Estimates from a network trained on simulations for real and hypothetical materials

Crystal; Functional; Remark; Mean coordination number
non-crystalline Te0.51Al0.25Se0.18Ag0.06; ML-r2SCAN+rVV10; a learned potential made the glass; 3